Estimates, from a fitted model

Each compound, then its ML-estimated c-axis length [nm]
Sr2Zn3Cu9As7 [P-6]: 0.4930
EuS₂Se [P4̄2₁m]: 0.585
SrAlSnH [P3m1]: 0.4800
Rh3Sn2Te2 [R-3m]: 1.447
NaLuSe2 [R-3m]: 2.113
Cu6SiTaAs8 [P63mc]: 0.816
Ca2FeBrO3 [P4/nmm]: 1.414
Nb5Mg5Al12Ni4Si6 [P4/mmm]: 0.995
Ca₅P₁₂Au₁₉ [P6̄2m]: 0.640
SmCoCuO₄ [I4/mmm]: 1.231
Na₀.₉₉Cs₀.₀₁Zn₄As₃ [R3̄m]: 1.554
BaLuFeNiO₅ [P4mm]: 0.814
Yb₂RhFe₂ [P4₂/mnm]: 0.609
Zr₀.₉Pt₀.₁ClO₀.₄₃ [R3̄m]: 2.408
La2Co2S2O3 [I4/mmm]: 1.820
TbBaFeO₄ [I4/mmm]: 1.237